Estimates from a network trained on simulations (not first-principles results)

Compound, Symmetry, Theory, Result
tetragonal TiTe4, "P4/ncc, tetragonal", ML-r2SCAN+rVV10, F_vib including zero-point energy at 600 K -210 meV atom⁻¹
orthorhombic GaVHf, "Imma, orthorhombic", ML-r2SCAN, modulus of the electron spin polarization P(E_F) 0.2 %
orthorhombic ReMnBr6, "C222, orthorhombic", ML-r2SCAN+U+rVV10 shifted to the HSE06 gap, direct absorption edge (α = 10 μm⁻¹) 2.49 eV
ScHf2P2, P-4, ML-r2SCAN, "mean ε2 over 800–2500 nm (interband only, no Drude term) 30.4"
monoclinic Mg3CaH6SBr6, "C2/m, monoclinic", ML-r2SCAN+rVV10, DFT+SOC formation energy -1.19 eV atom⁻¹
monoclinic VMoO3, "P2_1/m, monoclinic", ML-r2SCAN+U and HSE06, electronic polarizability 8.7 Å³ per formula unit
rhombohedral Sn3GeTe4, "R-3m, rhombohedral", ML-r2SCAN+rVV10, elastic stiffness constant C13 33 GPa
monoclinic NbAgCO5, "C2/c, monoclinic", ML-r2SCAN+rVV10, estimated minimum direct band gap 2.06 eV
monoclinic TiY5Se6, "C2/m, monoclinic", ML-r2SCAN, smallest principal Drude plasma energy ħω_p 2.88 eV
orthorhombic LaSc4Se3, "Pmmm, orthorhombic", ML-r2SCAN, "ε″ (interband, 5 eV) 6.86"
orthorhombic Ag2CsF3, "Pmmn, orthorhombic", ML-r2SCAN, r2SCAN gap without SOC 1.28 eV
"ZnS0.5Te0.5–GaAs heterointerface, coherently strained to (001)-oriented ZnSe", -, ML-HSE06 + SOC, estimated band gap of ZnS0.5Te0.5 2.13 eV